## YSc₇Ga₂N₁₀ (yttrium scandium gallium nitride) [#119]
ML-HSE06 with spin-orbit coupling where it matters, averaged at 300 K, over all directions results
average hole effective mass (HSE06): 0.65 m₀

## Na₃CsTh₂Se₆ (sodium cesium thorium selenide) [#12]
ML-r2SCAN+rVV10 results
hole effective mass m_h*: 2.17 m₀

## NaCoGe₂O₆ [#8]
ML-r²SCAN results
hole effective mass m_h*: 6.9 m₀

## KAsS₂ [#15]
ML-r2SCAN+rVV10 results
hole effective mass m_h*: 1.93 m₀

## BeMn3O7 [R-3]
ML-r2SCAN+U results
hole effective mass m_h*: 7.1 m₀

## Hg₃B₂S₆ [#12]
ML-r2SCAN+rVV10 results
hole effective mass m_h*: 1.10 m₀

## CsCo(SeO₄)₂ [#2]
ML-r2SCAN+U results
hole effective mass m_h*: 7.2 m₀

## Cr₆Si₄Bi₃Sb₃O₃₀ [#160]
ML-r2SCAN+U results
hole effective mass m_h*: 10.5 m₀